Formula & Symmetry & Theory & m$_e$* (∥ ab) [m₀] \\
\hline
C25 Cl4 F20 Hf1 O8 S4 & I$\bar{4}$ & ML-r2SCAN+rVV10 & 10.0 \\
Cs3NbPo3Se & R3m & ML-r2SCAN+rVV10 & 1.30 \\
Lu1 O6 Pd1 Sb1 & P312 & ML-DFT-r2SCAN & 2.52 \\
La1 O19 P7 & P6$_3$22 & ML-DFT-r2SCAN & 3.3 \\
HgIn2Te4 & I-4 & ML-r2SCAN+rVV10 & 0.105 \\
Hf1 Li1 Mg1 Nb1 O6 & R3 & ML-DFT-r2SCAN & 4.9 \\
O6 Sn1 Sr1 W1 & P$\bar{3}$1c & ML-DFT-r2SCAN & 0.63 \\
Na1 O9 Rb3 Re2 & I$\bar{4}$m2 & ML-DFT-r2SCAN & 3.0 \\
Ag3 Dy3 Pa1 S8 & R$\bar{3}$m & ML-r2SCAN+rVV10 & 1.05 \\
ordered ZnSe$_{0.5}$S$_{0.5}$ & P$\bar{4}$m2 & ML-DFT-r2SCAN & 0.173 \\
PdY2F11 & I4/mcm & ML-DFT-r2SCAN & 10.2 \\
Br2 Cs4 Se1 & I$\bar{4}$2d & ML-r2SCAN+rVV10 & 0.39 \\
Ac2TeSeF2 & P-3m1 & ML-DFT-r2SCAN & 0.39 \\
Cu3Ni(OH)6Br2 & R-3m & ML-r2SCAN+U & 16.8 \\
Br5 Ir1 Rb2 & I4mm & ML-r2SCAN+rVV10 & 0.70 \\
Ca1 Mo1 N2 & P6$_3$/mmc & ML-DFT-r2SCAN & 0.69 \\
Na3YSi2O7 & P63/m & ML-DFT-r2SCAN & 0.54 \\
Fr2PaBr4Cl2 & I4/mmm & ML-r2SCAN+rVV10 & 11.8 \\
Sr2Se3 & I41md & ML-r2SCAN+rVV10 & 0.48 \\
La3 O8 Pu1 Rb3 & R$\bar{3}$m & ML-DFT-r2SCAN & 7.4 \\
ordered Cd$_{0.5}$Hg$_{0.5}$InGaTe$_2$Se$_2$ & P3 & ML-r2SCAN+rVV10 & 0.120 \\
Rb2YAcF8 & P4222 & ML-DFT-r2SCAN & 0.56 \\
As3 N1 Sr5 & I4/mcm & ML-r2SCAN+rVV10 & 1.93 \\
Cs5SnP4Se12 & P42/m & ML-r2SCAN+rVV10 & 2.70 \\
Lu2 O7 Te2 & P4$_1$2$_1$2 & ML-DFT-r2SCAN & 2.9 \\
F6 In3 Y1 & P4/mnc & ML-r2SCAN+U & 0.57 \\
As1 Ga1 S1 Si1 & P3m1 & ML-r2SCAN+rVV10 & 0.39 \\
Ag2 Ca1 Si1 Te4 & I$\bar{4}$2m & ML-r2SCAN+rVV10 & 0.33 \\
RbAcHfO4 & I4mm & ML-DFT-r2SCAN & 0.47 \\
LiTlCaF6 & P42nm & ML-r2SCAN+U & 0.92 \\
Mg3 S5 Sr2 & P3 & ML-DFT-r2SCAN & 0.60 \\
cadmium thiogallate & I$\bar{4}$ & ML-r2SCAN+rVV10 & 0.222 \\